Estimates for ideal, clean interfaces

{"compound": "Pnma Cs2S(001) on I4/mmm Cs2HgO2(001)", "method": "ML-predicted r2SCAN+rVV10", "work of separation [J/m²]": 0.3}
{"compound": "Nd(0001)/MgPd(111) junction", "method": "ML-predicted r2SCAN+rVV10", "work of separation [J/m²]": 2.7}
{"compound": "Fm-3m Au(110) on Fm-3m ZrN(100)", "method": "ML-predicted r2SCAN+rVV10", "work of separation [J/m²]": 2.2}
{"compound": "Ti3InN(100)/Y5Si3(10-10) junction", "method": "ML-predicted r2SCAN+rVV10", "work of separation [J/m²]": 2.8}
{"compound": "Cu3Al(021)/LuS(100) junction", "method": "ML-predicted r2SCAN+rVV10", "work of separation [J/m²]": 1.8}
{"compound": "LuS(100)/Sm2O2Te(101) junction", "method": "ML-predicted r2SCAN+rVV10", "remark": "this method failed a lab check: work of separation", "work of separation [J/m²]": 1.1}
{"compound": "Ni2Si(101)/Ir3Si4(100) junction", "method": "ML-predicted r2SCAN+rVV10", "work of separation [J/m²]": 3.6}
{"compound": "I4/mmm In(001) on P63/mmc MnTe(10-10)", "method": "ML-predicted r2SCAN+rVV10", "remark": "this method failed a lab check: work of separation", "work of separation [J/m²]": 0.5}
{"compound": "NbSi2(0001)/Nb(100) junction", "method": "ML-predicted r2SCAN+rVV10", "work of separation [J/m²]": 4.2}
{"compound": "CoB(210)/YPt2(110) junction", "method": "ML-predicted r2SCAN+rVV10", "work of separation [J/m²]": 3.4}
{"compound": "NdB6(111)/TaSb2(001) junction", "method": "ML-predicted r2SCAN+rVV10", "work of separation [J/m²]": 2.2}
{"compound": "F-43m AlAs(111)A on Fm-3m Na2O(111)", "method": "ML-predicted r2SCAN+rVV10", "work of separation [J/m²]": 1.6}
{"compound": "NiAs(10-10)/Bi12GeO20(110) junction", "method": "ML-predicted r2SCAN+rVV10", "remark": "this method failed a lab check: work of separation", "work of separation [J/m²]": 0.6}
{"compound": "R3c BiAlO3(11-20) on R-3m CaCN2(01-12)", "method": "ML-predicted r2SCAN+rVV10", "work of separation [J/m²]": 1.4}
{"compound": "InTe(110)/NiSb2(010) junction", "method": "ML-predicted r2SCAN+rVV10", "work of separation [J/m²]": 0.8}
{"compound": "Zr5Te4(110)/TeO2(100) junction", "method": "ML-predicted r2SCAN+rVV10", "remark": "this method failed a lab check: work of separation", "work of separation [J/m²]": 1.5}
{"compound": "ZrB2(10-11)/HfSiO4(101) junction", "method": "ML-predicted r2SCAN+rVV10", "remark": "this method failed a lab check: work of separation", "work of separation [J/m²]": 1.5}
{"compound": "Fm-3m ThN(100) on I4/mcm Zr2Ni(101)", "method": "ML-predicted r2SCAN+rVV10", "work of separation [J/m²]": 2.6}
{"compound": "Im-3m Cr(111) on Pnma NiSi(001)", "method": "ML-predicted r2SCAN+rVV10", "work of separation [J/m²]": 4}
{"compound": "Ce(111) in contact with Sr-ended orthorhombic perovskite-structured SrSnO3(010)", "method": "ML-predicted r2SCAN+rVV10", "remark": "this method failed a lab check: a work of adhesion's change between two substrates", "work of separation [J/m²]": 1.5}
{"compound": "I41/amd MoB(001) on Pm-3n Mo3Ga(100)", "method": "ML-predicted r2SCAN+rVV10", "work of separation [J/m²]": 4.7}
{"compound": "GaP(111)B/Li3As(10-10) junction", "method": "ML-predicted r2SCAN+rVV10", "work of separation [J/m²]": 1.1}
{"compound": "Cmcm InVO4(010) on R3m InGaZnO4(11-20)", "method": "ML-predicted r2SCAN+rVV10", "work of separation [J/m²]": 0.7}
{"compound": "Mo(110)/Cu3NbS4(110) junction", "method": "ML-predicted r2SCAN+rVV10", "remark": "this method failed a lab check: work of separation", "work of separation [J/m²]": 2.1}
{"compound": "Au(100)/hexagonal NbN(10-11) junction", "method": "ML-predicted r2SCAN+rVV10", "work of separation [J/m²]": 3.3}
{"compound": "Bi2OS2(001)/Ba2TiO4(001) junction", "method": "ML-predicted r2SCAN+rVV10", "work of separation [J/m²]": 0.5}
{"compound": "Pb(100)/Sc4C3(110) junction", "method": "ML-predicted r2SCAN+rVV10", "remark": "this method failed a lab check: work of separation", "work of separation [J/m²]": 1.6}
{"compound": "ZrS(001)/Cr3C(011) junction", "method": "ML-predicted r2SCAN+rVV10", "work of separation [J/m²]": 2.9}
{"compound": "Pm-3n V3Sb(110) on P63/mmc Hf(0001)", "method": "ML-predicted r2SCAN+rVV10", "work of separation [J/m²]": 4.3}
{"compound": "PrB6(111)/PtSe2(0001) junction", "method": "ML-predicted r2SCAN+rVV10", "work of separation [J/m²]": 0.6}
{"compound": "P-6m2 WC(11-20) on P63/mmc TiSe(10-10)", "method": "ML-predicted r2SCAN+rVV10", "work of separation [J/m²]": 2.9}
{"compound": "P6/mmm VB2(10-12) on Pm-3n Mo3Si(111)", "method": "ML-predicted r2SCAN+rVV10", "work of separation [J/m²]": 4.9}